hexagonal Be3Ta6Ge4O26 [P-62m, No. 189] | ML-DFT (r2SCAN) | electronic permittivity 4.1
cubic SrS [Fm-3m, No. 225], migration of the S vacancy, ion charge: -2, path: the easiest | ML-r2SCAN+rVV10 on a learned potential's paths | migration barrier 1.9 eV
orthorhombic YBr2F [Cmcm, No. 63] | ML-hybrid DFT (HSE06) | predicted band gap 4.7 eV
hexagonal K3ScTe2S3 [P63mc, No. 186] | ML-DD-r2SCANH with spin-orbit coupling | predicted band gap 1.6 eV
amorphous Si63Sc32Ti5 oxide | ML-hybrid DFT (HSE06) (remark: a learned potential made the glass) | predicted gap with tail states 5.1 eV
BaAg [Cmcm], (010) surface | ML-DFT (r2SCAN) | work function 2.2 eV
hexagonal Ni2SnP [P-6m2, No. 187] | ML-DFT (r2SCAN) | plasma frequency 6.1 eV
rhombohedral Zr2Ti2Ga6Se5 [R3m, No. 160] | ML-r2SCAN+D4 | bulk modulus 70 GPa